Machine-learning estimates, not calculations

gallium(III) nitride, $\mathrm{As_{N}}$–$\mathrm{Y_{Ga}}$ pair
functional: estimated HSE06
remark: shallow levels aren't counted
(+1/0) level's depth below the conduction band minimum: 2.58 eV

monoclinic hafnia [P2$_1$/c], $\mathrm{Cd_{Hf}}$–$\mathrm{La_{Hf}}$ pair
functional: surrogate HSE06
binding energy E$_b$ (($\mathrm{Cd_{Hf}}$–$\mathrm{La_{Hf}}$)[-3] from $\mathrm{Cd_{Hf}}$[-2] + $\mathrm{La_{Hf}}$[-1], positive if bound): -0.19 eV